{"formula": "a-AsTe3", "xc": "ML-r²SCAN+rVV10", "remark": "a learned potential made the glass", "elastic modulus (E) [GPa]": 18.8}